EuSi14Ru15 [Pnma] was studied in ML-r²SCAN, where its mean linear CTE at 300 K equals 7 ppm/°C.
A neutral Rb vacancy in RbB3O5 [C2/c] (Rb-rich) was studied in ML-r2SCAN+U, where its formation energy equals 6.1 eV.
VMoC [Pca2_1] was studied in ML-r²SCAN, where its estimated bandgap energy equals 0.0 eV.
the InAs1−xSbx (x = 0.0625)/Hg0.5Cd0.5Se0.625Te0.375 interface, coherently strained to (001)-oriented CdS0.4375Te0.5625 was studied in ML-HSE06 + spin-orbit coupling (remark: this method failed a lab check), where its valence-band edge of InAs0.9375Sb0.0625 above that of Hg0.5Cd0.5Se0.625Te0.375 equals 0.2 eV.